ML-DFT-r2SCAN predicts that Y6Zn5InGa2Pd8 (P-3m1) has a predicted energy gap of 0.00 eV.

ML-HSE06 + spin-orbit coupling gives the interface of MgSe with In0.8125Ga0.1875As0.5P0.5, pseudomorphic on GaAs(001) (remark: this method failed a lab check) an electron barrier from the first layer into the second layer of -0.77 eV.